{"compound": "SrCuF4", "space_group": "No. 140", "method": "ML-HSE06", "low-frequency dielectric constant": 6.34}
{"compound": "Ca4Ta4Be2Nb2O21", "space_group": "No. 227", "method": "ML-PBE0", "low-frequency dielectric constant": 54.9}
{"compound": "Li3InF6", "space_group": "No. 14", "method": "ML-r2SCAN+U and HSE06", "low-frequency dielectric constant": 9.5}
{"compound": "NASICON-type SrZr4(PO4)6", "method": "ML-r2SCAN", "low-frequency dielectric constant": 11.0}